A fitted model's guesses (not calculations)

Task: estimate the ML-r2SCAN result for GaW3 (space group Fm-3m, cubic).
Answer: bulk modulus 270 GPa

Q: What does ML-RPBE give for the (101) surface of LaRuGa (space group Pnma, orthorhombic)?
A: The adsorption energy of H by RPBE is -0.67 eV.